Surrogate-model predictions

crystal; space group; case; method; result
hexagonal GaN; -; complex formed by beryllium in an interstitial position and fluorine in an interstitial position; ML-predicted HSE; complex binding energy (positive = bound) for Be_i⁺² + F_i⁻¹ → (Be_i-F_i)⁺¹ 1.62 eV
corundum (Al2O3); -; complex formed by a substitutional carbon impurity at the aluminum site and a substitutional cadmium impurity at the aluminum site; surrogate HSE; complex binding energy (positive = bound) for C_Al⁰ + Cd_Al⁻¹ → (C_Al-Cd_Al)⁻¹ 0.53 eV
rutile GeO2; -; complex formed by a substitutional potassium impurity at the germanium site and hydrogen in an interstitial position; surrogate HSE; complex binding energy (positive = bound) for neutral defects 4.15 eV
3C-SiC; -; complex formed by a substitutional scandium impurity at the carbon site and a vacancy on the silicon sublattice; ML-HSE; complex binding energy (positive = bound) for Sc_C⁰ + V_Si⁻¹ → (Sc_C-V_Si)⁻¹ 4.65 eV
cubic Y2O3; -; complex formed by a substitutional carbon impurity at the oxygen site and an oxygen interstitial; ML-HSE; complex binding energy (positive = bound) for C_O⁺² + O_i⁻² → (C_O-O_i)⁰ 3.16 eV
molybdenite (MoS2); P6_3/mmc; complex formed by a substitutional iron impurity at the molybdenum site and a substitutional indium impurity at the molybdenum site; ML-predicted HSE; complex binding energy (positive = bound) for Fe_Mo⁰ + In_Mo⁻² → (Fe_Mo-In_Mo)⁻² -0.08 eV
HfO2; Pca2_1; complex formed by a substitutional silicon impurity at the oxygen site and a substitutional tungsten impurity at the hafnium site; ML-estimated HSE; complex binding energy (positive = bound) for neutral defects 2.63 eV
zinc-blende AlAs; F-43m; complex formed by chlorine in an interstitial position and hydrogen in an interstitial position; surrogate HSE; complex binding energy (positive = bound) for p-type limit, EF = Ev 0 eV